{"compound": "AgHF2", "space_group": "I4/mcm", "system": "Ga on Ag's site", "method": "an ML model of the study of a defect (r2SCAN, against HSE06's band edges)", "remark": "further charges may be stable", "defect's formation energy in mid-gap, under the growth that favours it [eV]": 2.68}
{"compound": "Li₄GeO₄", "space_group": "Cmcm", "system": "V_{Li}, optimal growth conditions for forming the defect", "method": "ML-r2SCAN with HSE06 band edges", "remark": "further charges may be stable", "formation energy with Fermi level in mid gap [eV]": 0.37}
{"compound": "Na₃CuSe₂", "space_group": "R-3c", "system": "V_{Se}, optimal growth conditions for forming the defect", "method": "ML-r2SCAN+rVV10 with HSE06 band edges", "remark": "further charges may be stable", "formation energy with Fermi level in mid gap [eV]": 2.50}
{"compound": "ordered Hg₀.₅Zn₀.₅S", "space_group": "P-4m2", "system": "Ni_{Zn}, optimal growth conditions for forming the defect", "method": "ML-r2SCAN with HSE06 band edges", "remark": "further charges may be stable", "formation energy with Fermi level in mid gap [eV]": 0.41}
{"compound": "AgCd2InS4", "space_group": "I-42m", "system": "Br on S's site, in the growth that favours it most", "method": "ML-r2SCAN+rVV10 with HSE06 band edges", "remark": "further charges may be stable", "formation energy with Fermi level in mid gap [eV]": 0.47}
{"compound": "Bi₂Te₂Se", "space_group": "R-3m", "system": "Mnᵢ", "method": "an ML model of the study of a defect (r2SCAN+rVV10, against HSE06's band edges)", "remark": "further charges may be stable", "defect's formation energy in mid-gap, under the growth that favours it [eV]": 0.47}
{"compound": "ordered Hg₀.₄Mg₀.₄Zn₀.₂Se", "space_group": "I-4m2", "system": "Sᵢ", "method": "an ML model of the study of a defect (r2SCAN+rVV10, against HSE06's band edges)", "remark": "further charges may be stable", "defect's formation energy in mid-gap, under the growth that favours it [eV]": 1.56}
{"compound": "CaAl₂Si₂As₂", "space_group": "R-3m", "system": "Hᵢ", "method": "an ML model of the study of a defect (r2SCAN, against HSE06's band edges)", "remark": "further charges may be stable", "defect's formation energy in mid-gap, under the growth that favours it [eV]": 1.21}
{"compound": "YF₃", "space_group": "Pnma", "system": "Sr_{Y}, optimal growth conditions for forming the defect", "method": "ML-r2SCAN with HSE06 band edges", "remark": "further charges may be stable", "formation energy with Fermi level in mid gap [eV]": -1.72}
{"compound": "ordered ZnTe₀.₅S₀.₅", "space_group": "I-42d", "system": "P_{S}", "method": "an ML model of the study of a defect (r2SCAN, against HSE06's band edges)", "remark": "further charges may be stable", "defect's formation energy in mid-gap, under the growth that favours it [eV]": 0.05}
{"compound": "Rb2PdF6", "space_group": "Fm-3m", "system": "S on F's site, in the growth that favours it most", "method": "ML-r2SCAN with HSE06 band edges", "remark": "further charges may be stable", "formation energy with Fermi level in mid gap [eV]": 2.29}
{"compound": "AgAlSeS", "space_group": "I212121", "system": "N on S's site, in the growth that favours it most", "method": "ML-r2SCAN with HSE06 band edges", "remark": "further charges may be stable", "formation energy with Fermi level in mid gap [eV]": 2.16}
{"compound": "Se", "space_group": "P3₁21", "system": "N_{Se}, optimal growth conditions for forming the defect", "method": "ML-r2SCAN+rVV10 with HSE06 band edges", "remark": "further charges may be stable", "formation energy with Fermi level in mid gap [eV]": 3.37}
{"compound": "Sr₂VN₃", "space_group": "C2/c", "system": "Se_{N}, optimal growth conditions for forming the defect", "method": "ML-r2SCAN with HSE06 band edges", "remark": "further charges may be stable", "formation energy with Fermi level in mid gap [eV]": 1.50}
{"compound": "K₃BAs₂", "space_group": "C2/c", "system": "Ge_{As}, optimal growth conditions for forming the defect", "method": "ML-r2SCAN+rVV10 with HSE06 band edges", "remark": "further charges may be stable", "formation energy with Fermi level in mid gap [eV]": 1.26}
{"compound": "CaNb₄Bi₂O₁₆", "space_group": "P4₂/mnm", "system": "Biᵢ, optimal growth conditions for forming the defect", "method": "ML-r2SCAN with HSE06 band edges", "remark": "further charges may be stable", "formation energy with Fermi level in mid gap [eV]": -0.35}
{"compound": "Ba2Si", "space_group": "Pnma", "system": "K on Ba's site, in the growth that favours it most", "method": "ML-r2SCAN with HSE06 band edges", "remark": "further charges may be stable", "formation energy with Fermi level in mid gap [eV]": 0.53}
{"compound": "HgS2", "space_group": "Pnnm", "system": "interstitial S, in the growth that favours it most", "method": "ML-r2SCAN+rVV10 with HSE06 band edges", "remark": "further charges may be stable", "formation energy with Fermi level in mid gap [eV]": 0.87}
{"compound": "Cu₂MoO₅", "space_group": "Cmce", "system": "Cuᵢ, optimal growth conditions for forming the defect", "method": "ML-r2SCAN with HSE06 band edges", "remark": "further charges may be stable", "formation energy with Fermi level in mid gap [eV]": 0.66}
{"compound": "ZrAuIn", "space_group": "F-43m", "system": "Sn_{In}, optimal growth conditions for forming the defect", "method": "ML-r2SCAN with HSE06 band edges", "remark": "further charges may be stable", "formation energy with Fermi level in mid gap [eV]": -0.34}
{"compound": "Bi₃Ga₅O₁₂", "space_group": "Ia-3d", "system": "Co_{Ga}, optimal growth conditions for forming the defect", "method": "ML-r2SCAN with HSE06 band edges", "remark": "further charges may be stable", "formation energy with Fermi level in mid gap [eV]": 0.02}
{"compound": "Mg2NF", "space_group": "I41/amd", "system": "C on N's site, in the growth that favours it most", "method": "ML-r2SCAN with HSE06 band edges", "remark": "further charges may be stable", "formation energy with Fermi level in mid gap [eV]": 2.31}
{"compound": "K3Zn2F7", "space_group": "I4/mmm", "system": "Al on Zn's site, in the growth that favours it most", "method": "ML-r2SCAN with HSE06 band edges", "remark": "further charges may be stable", "formation energy with Fermi level in mid gap [eV]": -0.57}
{"compound": "Sm₂O₂S", "space_group": "P-3m1", "system": "H_{S}, optimal growth conditions for forming the defect", "method": "ML-r2SCAN with HSE06 band edges", "remark": "further charges may be stable", "formation energy with Fermi level in mid gap [eV]": 0.67}
{"compound": "ordered Hf₀.₇₅Zr₀.₂₅S₂", "space_group": "R-3m", "system": "Er_{Hf}, optimal growth conditions for forming the defect", "method": "ML-r2SCAN+rVV10 with HSE06 band edges", "remark": "further charges may be stable", "formation energy with Fermi level in mid gap [eV]": 0.88}
{"compound": "CaCZr₃O₉", "space_group": "P-6c2", "system": "C_{Zr}, optimal growth conditions for forming the defect", "method": "ML-r2SCAN with HSE06 band edges", "remark": "further charges may be stable", "formation energy with Fermi level in mid gap [eV]": 2.51}
{"compound": "Hf₃MnW₂S₈O₄", "space_group": "P-1", "system": "Hᵢ", "method": "an ML model of the study of a defect (r2SCAN, against HSE06's band edges)", "remark": "further charges may be stable", "defect's formation energy in mid-gap, under the growth that favours it [eV]": 1.16}
{"compound": "TbOBr", "space_group": "R-3m", "system": "F on O's site", "method": "an ML model of the study of a defect (r2SCAN, against HSE06's band edges, with one trapped carrier's self-interaction removed)", "remark": "further charges may be stable", "defect's formation energy in mid-gap, under the growth that favours it [eV]": -1.28}
{"compound": "CuGa₂AsSe₂", "space_group": "I-4m2", "system": "Ni_{Cu}, optimal growth conditions for forming the defect", "method": "ML-r2SCAN with HSE06 band edges", "remark": "further charges may be stable", "formation energy with Fermi level in mid gap [eV]": 0.58}
{"compound": "SrSiP₂", "space_group": "P2₁2₁2₁", "system": "Hᵢ, optimal growth conditions for forming the defect", "method": "ML-r2SCAN with HSE06 band edges", "remark": "further charges may be stable", "formation energy with Fermi level in mid gap [eV]": 1.18}
{"compound": "Cs₇TaP₄", "space_group": "Pmn2₁", "system": "Pᵢ, optimal growth conditions for forming the defect", "method": "ML-r2SCAN with HSE06 band edges", "remark": "further charges may be stable", "formation energy with Fermi level in mid gap [eV]": 0.83}
{"compound": "Y3IrO6", "space_group": "R-3", "system": "interstitial O", "method": "an ML model of the study of a defect (r2SCAN, against HSE06's band edges)", "remark": "further charges may be stable", "defect's formation energy in mid-gap, under the growth that favours it [eV]": -0.37}